Predictions of a model fitted to DFT (not simulated directly)

With ML-r²SCAN, we obtain for Cu5Si4Ag3Ir3 in #107 a plasma frequency of 4.27 eV. Calculations on TaNbCrRu in #216 with ML-r²SCAN yield a plasma frequency of 3.89 eV. Calculations on PtAlTe4 in #12 with ML-r²SCAN yield a plasma frequency of 3.54 eV. Calculations on Y9Zn2GaGe3Rh8 in Pnma with ML-r²SCAN yield a plasma frequency of 2.24 eV. Calculations on BaMg3As3P2Ir4Pd in #119 with ML-r²SCAN yield a plasma frequency of 3.40 eV. With ML-r²SCAN, we obtain for YInSn3 in Pbcm a plasma frequency of 4.61 eV. With ML-r²SCAN, we obtain for ScIn3O3 in #146 a plasma frequency of 2.93 eV. Calculations on Zr6P3ON2 in C2/m with ML-r²SCAN yield a plasma frequency of 3.54 eV.